Provenance: each value below was estimated by a machine-learned model emulating the named method, and none was calculated or measured. Some random noise has been added.

The best-site segregation energy that ML-r²SCAN assigns to the Li_i defect at the interface of Ga on SiGe(001) (remark: an idealized interface) is about -0.61 eV.
For one Na atom in an interstitial position at the Au/Ge(110) interface (remark: an idealized interface), the ML-r²SCAN solute segregation energy (energy with the dopant at its preferred interface site less that with it in the semiconductor) is -0.9 eV.
Q: What is the ML-HSE06 trap binding energy (last interstitial only, all species neutral, positive if trapped) for the defect in Si made by adding a single F interstitial to the vacancy-dopant cluster As3V? A: 3.12 eV.
Using ML-HSE06, we find that the binding energy Eb for neutral pair from neutral constituents (isolated defects minus complex) for a selenium–chromium defect pair (Se_{N}–Cr_{i}) in h-BN is about 0.8 eV.
In ML-HSE06, the binding energy E<sub>b</sub> (neutral pair from neutral constituents, positive = bound) associated with B-site In adjacent to a Ru interstitial defect in hexagonal BN is 2.4 eV.
With ML-HSE06, the binding energy (positive if they attract) (between neutral defects) for the V(P)-Ge(Ga) complex in zinc blende gallium(III) phosphide is about 1.1 eV.
If ML-HSE06 is used for the P_Ge–S_O complex in quartz-type germanium(IV) oxide, the resulting binding energy of the complex (neutral pair from neutral constituents, positive = bound) is about -0.4 eV.
Using ML-r²SCAN, we find that the segregation energy for Sb substituting for Si at the interface of SiGe(001) with an overlayer of Rh$_{2}$Si (remark: an idealized interface) is -1.57 eV.
Using ML-r²SCAN, we find that the bulk-to-interface transfer energy (dopant energy at the best interface site minus that in the semiconductor) for interstitial O sitting between the Mo film and the Si(110) surface (remark: an idealized interface) is -0.27 eV.
Question: For Nb on B's site next to Sb on As's site in cubic BAs (F-43m), what is the association energy (neutral defects, energy released on pairing) in ML-HSE06? Answer: 0.93 eV.
Within the ML-r²SCAN approximation, the dopant segregation energy (positive if the dopant prefers the semiconductor interior to every interface site) for Ni at an interstitial site at the interface of Ca on SiGe(110) (remark: an idealized interface) takes the value -0.9 eV.
The ML-r²SCAN functional places the work of separation (relaxed, with the impurity staying on whichever surface gives the lower energy) for a layer of W(110) on a substrate of WSi$_{2}$(101) (molybdenum disilicide structure) with 0.91 ML of Mg sandwiched between them (remark: not checked against measurements) at 2.3 J/m².
Next is a substitutional Ni dopant complexed with a substitutional Mn dopant in cubic diamond (carbon), where ML-HSE06 puts the binding energy Eb (neutral defects, positive = bound) at about 0.8 eV.
The value we adopt for the ML-r²SCAN bulk-to-interface segregation energy of an extra Nb atom between lattice sites at the junction of CuAl and Si(001) (remark: an idealized interface) is about -1.1 eV.
Using ML-HSE06, we find that the trapping energy (energy released when the neutral cluster binds one more neutral interstitial) for germanium containing interstitial Mn attached to the vacancy-dopant cluster Te3V is 1.89 eV.
System: the dopant-decorated vacancy N2SeV in Ge (remark: all defects neutral); functional: ML-HSE06; total binding energy: about 5.7 eV.
